an ML model of the study of a defect (r2SCAN+rVV10, against HSE06's band edges) predicts that interstitial Ag in Bi4SiSe7 (P-3m1) (remark: further charges may be stable) has a defect formation enthalpy at mid-gap E_F under the growth conditions most favourable to the defect of -0.06 eV.
ML-DFT (r2SCAN) predicts that HfCdTeO6 (P-31c, no. 163) has a bulk elastic modulus of 120 GPa.
an ML model of a dielectric-dependent hybrid+SOC gives AgSb0.5Nb0.5O3/SrZrO3, coherently strained to (001)-oriented KTa0.25Sb0.75O3 (remark: this method failed a lab check) a band offset CBM(SrZrO3) − CBM(AgNb0.5Sb0.5O3) of 1.93 eV.
ML-r2SCAN with HSE06 band edges gives Ni3Si deposited on diamond (111) (remark: this method failed a lab check) a φ_Bn of 4.44 eV.
ML-DFT (r2SCAN) gives amorphous Si62Ba28Co10 oxide (remark: a learned potential made the glass) a dielectric constant κ (static) of 8.2.
ML-r2SCAN with HSE06 band edges predicts that Ni2In deposited on 6H-SiC (0001) (remark: this method failed a lab check) has a φ_Bn of 1.11 eV.
ML-hybrid DFT (HSE06) gives UTl2SnSeS3 (C2) an estimated VBM–CBM gap of 1.66 eV.
ML-r2SCAN+rVV10 gives monoclinic LuNbO4 (22-1) with an α-Al (111) overlayer, coincidence cell 3 (remark: this method failed a lab check) an interface separation energy of 1.07 J/m2.
ML-DFT (r2SCAN) gives a (01-18)-oriented surface of YLaAsS (R3m, no. 160) a work function Φ of 2.56 eV.
ML-DFT (r2SCAN) predicts that Co8Zr3Mg (R3m, no. 160) has an average linear thermal expansion coefficient at room temperature of 10.7 ppm/°C.
ML-DFT (r2SCAN) gives Pt5Ni15Al8Hf4 (Fd-3m, no. 227) a formation enthalpy of -0.73 eV/atom.
ML-DFT (r2SCAN) gives a (213)-oriented surface of InCd14CuS16 (I-42m, no. 121) a γ_surf of 0.56 J/m2.